Formula & Symmetry & Case & Functional & Remark & Result \\
\hline
Ca$_{2}$MgAs$_{2}$ & Cmc2$_{1}$, No. 36 & terbium-on-calcium substitution (Tb$_{Ca}$) & ML-r2SCAN+rVV10 with HSE06 band edges & further charges may be stable; 4f levels left out & ε(+1/0) − E$_{v}$ 1.86 eV \\
NiFe$_{4}$Co(001) & P2$_{1}$2$_{1}$2, No. 18 & - & ML-r2SCAN & - & E$_{surf}$ 2.44 J m-2 \\
ZrO$_{2}$/Sc$_{3}$Hf interface & - & - & ML-r2SCAN & a learned potential made the glass; this method failed a lab check & effective metal work function 3.60 eV \\
Y$_{2}$NCl$_{2}$(01$\bar{1}$2) & P$\bar{3}$m1, No. 164 & - & ML-r2SCAN & - & E$_{vac}$ − E$_{F}$ 2.72 eV \\